Output of a DFT surrogate (not simulated directly)

When AuFe₃ (space group No. 194) is calculated with ML-r2SCAN meta-GGA, the R at λ = 633 nm is 59.5 %.
When Y2Zn3In4Rh5 (space group Cmmm) is calculated with ML-r2SCAN meta-GGA, the R at λ = 633 nm is 57.0 %.
When RhSi2In4 (space group I4/mmm) is calculated with ML-r2SCAN meta-GGA, the R at λ = 633 nm is 58.9 %.
We ran ML-r2SCAN meta-GGA on MgPdZnSi2 (space group I-4m2) and found that its R at λ = 633 nm is 43.4 %.
When Zr4Mn2InNi2Ir (space group F-43m) is calculated with ML-r2SCAN meta-GGA, the R at λ = 633 nm is 53.0 %.
When SrNi4P3 (space group P4/mmm) is calculated with ML-r2SCAN meta-GGA, the R at λ = 633 nm is 62.0 %.
When LaHfAsP (space group P4/mmm) is calculated with ML-r2SCAN meta-GGA, the R at λ = 633 nm is 29.9 %.
When Bi₃PbS₄ (space group No. 194) is calculated with ML-r²SCAN+rVV10, the R at λ = 633 nm is 36.0 %.